Estimates for ideal, clean interfaces

According to ML-r²SCAN+rVV10, a cubic ThN(100)/cubic FeNi₃(110) stack has a work of interfacial separation of 2.9 J/m². At the ML-r²SCAN+rVV10 level, Mg(0001) on OsO₂(110) (remark: this method has passed no lab check, and failed one on pairs that react) shows a work of separation (WoS) of 2.8 J/m². At the ML-r²SCAN+rVV10 level, a monoclinic MnPS₃(001)/cubic SrS(100) stack shows a work of interfacial separation of 0.3 J/m². According to ML-r²SCAN+rVV10, a cubic ScNi₂(100)/orthorhombic NiGe(001) stack has a work of interfacial separation of 3.4 J/m². At the ML-r²SCAN+rVV10 level, P63/mmc Re(0001) on P3121 IrGe4(10-10) shows a work of interfacial separation of 3.4 J/m². According to ML-r²SCAN+rVV10, a cubic CoAl(110)/cubic Nb(110) stack has a work of interfacial separation of 4.5 J/m². At the ML-r²SCAN+rVV10 level, a cubic Cu₃TaSe₄(110)/cubic MgSe(100) stack shows a work of interfacial separation of 0.5 J/m². At the ML-r²SCAN+rVV10 level, a cubic MgO(100)/tetragonal Cu₂CdSnTe₄(001) stack shows a work of interfacial separation of 0.4 J/m². According to ML-r²SCAN+rVV10, a hexagonal Ti₂GaN(0001)/cubic HoS(100) stack has a work of interfacial separation of 2.3 J/m². According to ML-r²SCAN+rVV10, a tetragonal CuGaS₂(101)/trigonal SrZn₂P₂(10-11) stack has a work of interfacial separation of 0.7 J/m². At the ML-r²SCAN+rVV10 level, a cubic ScAl₃(110)/cubic Ca₃SnO(100) stack (remark: this method failed a lab check: work of separation) shows a work of interfacial separation of 1.1 J/m². At the ML-r²SCAN+rVV10 level, a cubic FeRh(100)/cubic Li(100) stack shows a work of interfacial separation of 2.7 J/m².